Machine-learning estimates, not calculations

When S migration by the vacancy mechanism in SiC [P63mc] (4H, on Si's site, paired with a vacancy of Si, charge 0) is calculated with estimated HSE, the migration barrier is 5.49 eV.
When diffusion of O-site Br via O vacancies in anatase titanium dioxide (3+ charge state) is calculated with ML-predicted HSE, the migration barrier is 2.07 eV.